Estimates for ideal, clean interfaces

Compound & Method & Remark & Result \\
\hline
trigonal Ta$_2$C(0001) on a hexagonal Re(10-11) substrate & surrogate r²SCAN+rVV10 & - & ideal work of separation (W$_{sep}$) 6.4 J m⁻² \\
Fm-3m YH2(110) on P6/mmm YSi2(10-10) & surrogate r²SCAN+rVV10 & - & ideal work of separation (W$_{sep}$) 1.7 J m⁻² \\
R-3m RbLaSe2(10-14) on F-43m ZnS(110) & surrogate r²SCAN+rVV10 & - & ideal work of separation (W$_{sep}$) 0.4 J m⁻² \\
tetragonal CuAu(101) on a cubic RbAu(100) substrate & surrogate r²SCAN+rVV10 & this method failed a lab check: work of separation & ideal work of separation (W$_{sep}$) 1.3 J m⁻² \\
D03 Fe$_3$Si(100) on an orthorhombic Cr$_3$C$_2$(001) substrate & surrogate r²SCAN+rVV10 & - & ideal work of separation (W$_{sep}$) 5.7 J m⁻² \\
orthorhombic TiGe$_2$(010) on a hexagonal Mg(0001) substrate & surrogate r²SCAN+rVV10 & - & ideal work of separation (W$_{sep}$) 1.4 J m⁻² \\
hexagonal NbSi$_2$(0001) on a trigonal SrMg$_2$N$_2$(0001) substrate & surrogate r²SCAN+rVV10 & this method failed a lab check: work of separation & ideal work of separation (W$_{sep}$) 1.6 J m⁻² \\
fcc Al(100) on a rhombohedral RbSmS$_2$(10-11) substrate & surrogate r²SCAN+rVV10 & this method failed a lab check: work of separation & ideal work of separation (W$_{sep}$) 0.6 J m⁻² \\
tetragonal MoSi$_2$(001) on a trirutile ZnSb$_2$O$_6$(100) substrate & surrogate r²SCAN+rVV10 & this method failed a lab check: work of separation & ideal work of separation (W$_{sep}$) 2.9 J m⁻² \\
cubic C(100) on a rhombohedral InF$_3$(10-14) substrate & surrogate r²SCAN+rVV10 & - & ideal work of separation (W$_{sep}$) 1.6 J m⁻² \\
tetragonal BaNb$_4$O$_6$(001) on a hexagonal C(0001) substrate & surrogate r²SCAN+rVV10 & - & ideal work of separation (W$_{sep}$) 0.8 J m⁻² \\
fcc Ag(110) on a cubic ScB$_{12}$(110) substrate & surrogate r²SCAN+rVV10 & - & ideal work of separation (W$_{sep}$) 2.4 J m⁻² \\
L12 HfIr$_3$(111) on a C15 MgCu$_2$(111) substrate & surrogate r²SCAN+rVV10 & - & ideal work of separation (W$_{sep}$) 4.1 J m⁻² \\
AlB2-type YSi$_2$(10-10) on a hexagonal Hf(0001) substrate & surrogate r²SCAN+rVV10 & - & ideal work of separation (W$_{sep}$) 3.7 J m⁻² \\
WC-type ZrTe(10-11) on a loellingite FeAs$_2$(001) substrate & surrogate r²SCAN+rVV10 & this method failed a lab check: work of separation & ideal work of separation (W$_{sep}$) 2.6 J m⁻² \\
Zn(0001) on TiSi$_2$(010) (C49 structure) & surrogate r²SCAN+rVV10 & this method has passed no lab check, and failed one on pairs that react & separation work 1.7 J m⁻² \\
bcc Mo(110) on a tetragonal MnF$_2$(110) substrate & surrogate r²SCAN+rVV10 & this method failed a lab check: work of separation & ideal work of separation (W$_{sep}$) 1.5 J m⁻² \\
P63/mmc GaSe(0001) on P-3m1 MgI2(01-11) & surrogate r²SCAN+rVV10 & - & ideal work of separation (W$_{sep}$) 0.2 J m⁻² \\
RuAl(110) on MgSiN$_2$(100) (β-NaFeO2 type) & surrogate r²SCAN+rVV10 & this method failed its lab check & separation work 2.2 J m⁻² \\
monoclinic TaAs$_2$(10-1) on a L21 Co$_2$FeAl(111) substrate & surrogate r²SCAN+rVV10 & - & ideal work of separation (W$_{sep}$) 3.2 J m⁻² \\
C15 YPt$_2$(110) on a half-Heusler NdPdBi(110) substrate & surrogate r²SCAN+rVV10 & this method failed a lab check: work of separation & ideal work of separation (W$_{sep}$) 2.4 J m⁻² \\
fcc Au(100) on a bcc Cr(100) substrate & surrogate r²SCAN+rVV10 & - & ideal work of separation (W$_{sep}$) 4.2 J m⁻² \\
body-centered tetragonal In(101) on an orthorhombic Ag$_3$Sn(100) substrate & surrogate r²SCAN+rVV10 & - & ideal work of separation (W$_{sep}$) 1.3 J m⁻² \\
P4/mmm TiAl(101) on Pnma IrGe(011) & surrogate r²SCAN+rVV10 & - & ideal work of separation (W$_{sep}$) 3.3 J m⁻² \\